{"formula": "La₂SiO₅ (1̄01)–Cu (111) interface", "xc": "ML-r²SCAN+rVV10", "remark": "this method failed a lab check", "work of separation W_sep [J m⁻²]": 0.91}
{"formula": "CdZn₃V₂Se₂S₆", "sg": "R3, No. 146", "xc": "ML-r²SCAN+rVV10", "effective mass of electrons [m₀]": 4.1}
{"formula": "KAsO₈I₂", "sg": "P2₁/c, No. 14", "xc": "ML-HSE06", "predicted band gap Eg [eV]": 4.43}
{"formula": "(103̄) VScHf₇K₄SiO₂₄ surface", "sg": "P2₁, No. 4", "xc": "ML-r2SCAN", "γ_surf [J m⁻²]": 0.91}
{"formula": "AlIn₃P₄", "sg": "P4̄3m, No. 215", "case": "interstitial nickel atom (Niᵢ)", "xc": "an ML model of the study of a defect (r²SCAN, against HSE06's band edges, with one trapped carrier's self-interaction removed)", "remark": "further charges may be stable", "ΔHf of the defect at EF = E_VBM + Eg/2 in its most favorable growth limit [eV]": 1.90}
{"formula": "NiSbSn", "sg": "Pmn2₁, No. 31", "xc": "ML-r2SCAN", "predicted band gap Eg [eV]": 0.00}
{"formula": "Sn₄Ni₈VCa₇", "sg": "Fdd2, No. 43", "xc": "ML-r2SCAN", "G-modulus [GPa]": 33.4}
{"formula": "(221) LuSi₂Zn surface", "sg": "Cmcm, No. 63", "xc": "ML-r2SCAN", "γ_surf [J m⁻²]": 1.01}
{"formula": "MnZnCs₂F₆", "sg": "P1̄, No. 2", "xc": "ML-r²SCAN+U", "effective mass of electrons [m₀]": 0.49}
{"formula": "Cd2GdI7", "sg": "P-1", "case": "(1-10) surface", "xc": "ML-r²SCAN+rVV10", "γ_surf [J m⁻²]": 0.18}
{"formula": "crystalline Ti₃Cd/amorphous ZrO₂, with 4.5 O/nm² at the interface", "xc": "ML-r2SCAN", "remark": "a learned potential made the glass; this method failed a lab check", "metal gate effective work function [eV]": 3.58}
{"formula": "amorphous indium barium tin oxide (In₀.₆₈Ba₀.₂₂Sn₀.₁O₁.₄₄)", "xc": "ML-r²SCAN+rVV10", "remark": "a learned potential made the glass", "energy of formation [eV atom⁻¹]": -2.00}
{"formula": "VNi₂Ga in contact with InAs (100)", "xc": "ML-r²SCAN with HSE06 band edges", "remark": "this method failed a lab check", "Schottky barrier to the conduction band [eV]": -0.47}
{"formula": "amorphous tantalum titanium silicon oxide (Ta₀.₅₆Ti₀.₃Si₀.₁₄O₂.₂₈)", "xc": "ML-r²SCAN with HSE06's shift", "remark": "a learned potential made the glass; this method failed a lab check", "predicted Tauc gap [eV]": 4.41}
{"formula": "(210) ScCo₃ surface", "sg": "Fm3̄m, No. 225", "xc": "ML-r2SCAN", "γ_surf [J m⁻²]": 2.02}
{"formula": "interface of Al₀.₈₁₂₅Ga₀.₁₈₇₅P with Al₀.₆₈₇₅Ga₀.₃₁₂₅As₀.₄₃₇₅P₀.₅₆₂₅ grown on GaP(110)", "xc": "ML-HSE06 with spin–orbit coupling", "remark": "this method failed a lab check", "conduction band step from Al₀.₈₁₂₅Ga₀.₁₈₇₅P to Al₀.₆₈₇₅Ga₀.₃₁₂₅As₀.₄₃₇₅P₀.₅₆₂₅ [eV]": 0.02}